Output of a DFT surrogate for materials that may not exist:

According to ML-HSE06, Li_{Mg} in alpha-MgSO₄ (remark: further charges may be stable) has a transition level ε(0/−) measured from the VBM of 0.7 eV. According to ML-r2SCAN, an isolated Sn solute atom in As [P6₃/mmc] has a solution enthalpy referenced to the pure solute element of 0.3 eV. According to ML-HSE06 + spin-orbit coupling, the Mg₀.₉₃₇₅Hg₀.₀₆₂₅S/indium phosphide interface on a (001) GaAs substrate (remark: this method failed a lab check) has a valence band offset E_v(Hg₀.₀₆₂₅Mg₀.₉₃₇₅S) − E_v(InP) of -1.9 eV. At the ML-r2SCAN level, an isolated Ir solute atom in Al [P6₃/mmc] shows a solution enthalpy referenced to the pure solute element of -2.2 eV. According to ML-r2SCAN, Rh₂ZnAl [Pmma] has a plasma frequency ω_p of 5.7 eV. According to ML-r²SCAN+rVV10 with HSE06 band edges, the indium arsenide (110) (F4̄3m)/calcium fluoride (110) (Fm3̄m) heterojunction has a valence band offset E_v(InAs) − E_v(CaF₂) of 5.3 eV. At the ML-r²SCAN with HSE06 band edges level, Al on Sn's site in ZnSnAsP [I212121] (in the growth that favours it most) (remark: further charges may be stable) shows a formation energy for E_F in the middle of the band gap of 0.1 eV. At the ML model of the study of a defect (r²SCAN+rVV10, against HSE06's band edges) level, Hᵢ in ordered In₀.₅Al₀.₅Sb [Pna2₁] (remark: further charges may be stable) shows a defect formation enthalpy at mid-gap E_F under the growth conditions most favourable to the defect of 1.6 eV. At the ML-r2SCAN level, LiNa2(BF4)F2 [P1] shows an electron effective mass m* of 0.7 m_e. According to ML-r²SCAN+rVV10, scandium monosulfide (100) (Fm3̄m) on an InGaSb₂ (001) (P4̄m2) [zincblende (100)] substrate (remark: this method failed a lab check) has an interfacial work of separation of 0.8 J m⁻². At the ML-r2SCAN level, the (110) facet of Sm₃Au₃Ga₄ [I4̄3d] shows a surface energy γ of 1.2 J m⁻². At the ML-RPBE level, the (110) facet of ScZrZn₆ [Amm2] shows a ΔE_OH* (RPBE) of -1.4 eV. According to ML-PBEsol, IrCuGa₂ [Cmme] has a resistivity ρ at 300 K of 30 μΩ cm. According to ML-r2SCAN, Sc₃Ti₄Mn₂Al₃Cu [P4̄2m] has a shear modulus of 51 GPa. At the ML-r²SCAN+rVV10 with HSE06 band edges level, rutile-structured zinc fluoride (110) with a titanium (0001) overlayer shows an n-type Schottky barrier height of 1.1 eV. According to ML-HSE06, Cd_{Sn} in Cd₄Sn₃O₁₀ [I4/mmm] (remark: further charges may be stable) has a transition level ε(0/−) measured from the VBM of 0.6 eV. According to ML-r2SCAN, V₅Al [Cmmm] has a plasma frequency ω_p of 2.6 eV. At the ML-r2SCAN level, Sc₃Si₂Ge₆Au₂ [I4/mmm] shows a K_0 of 97 GPa. According to ML-r2SCAN, the (112̄0) facet of W₂Ge₃O₉ [P6₃/mcm] has a surface energy γ of 0.5 J m⁻². At the ML-r2SCAN level, Nb₆RuTa [Pm3̄] shows a ΔE_f of -0.1 eV atom⁻¹. According to ML-r²SCAN with HSE06 band edges, the nickel monosilicide/O-terminated diamond (111) interface (remark: this method failed a lab check) has an n-type Schottky barrier height of 3.0 eV. According to ML-r2SCAN, SrCaGe2P4 [I-4] has a static dielectric constant κ of 20. According to ML-PBEsol, LuFe₄B [P6/mmm] has a resistivity ρ at 300 K of 29 μΩ cm. According to ML-r²SCAN on a learned potential's paths, Te migration by the vacancy mechanism in Sc3AsTe2 [P-3m1] (path: the easiest) has a migration energy ΔE_m of 1.9 eV. At the ML-HSE06 + spin-orbit coupling level, the Ge₀.₅₆₂₅Si₀.₄₃₇₅/Ga₀.₀₆₂₅Al₀.₉₃₇₅P interface on a (001) Ge substrate (remark: this method failed a lab check) shows a valence band offset E_v(Si₀.₄₃₇₅Ge₀.₅₆₂₅) − E_v(Al₀.₉₃₇₅Ga₀.₀₆₂₅P) of 1.1 eV. According to ML-r²SCAN+rVV10, CoRh₂O₄ [Imma] (temperature: 300) has a direction-averaged phonon thermal conductivity of the isotopically pure crystal at room temperature from the Boltzmann transport equation with r2SCAN of 44 W/m-K. At the ML-r²SCAN+rVV10 level, BaSrGeSeS3 [P-1] (at 300 K) shows an isotopically pure κ_ph of 0.7 W/m-K. At the ML-HSE06 level, ordered Sr₀.₅Ca₀.₅CuO₂ [P4/mmm] shows an estimated band gap E_g of 2.2 eV. At the ML-r2SCAN level, U₂Y₂Sn₃ [C2/m] shows a shear modulus of 37 GPa. At the ML-r²SCAN with HSE06 band edges level, V_{As} in ZnSiAs₂ [I4̄2d] (remark: further charges may be stable) shows a transition level ε(0/−) measured from the VBM of 0.6 eV. According to ML-r2SCAN, La₃Tc₃P₆Ir₄ [R3̄m] has a shear modulus of 79 GPa. At the ML-r²SCAN+U level, FeVSbO₆ [P4₂nm] shows an electron effective mass m* of 9 m_e.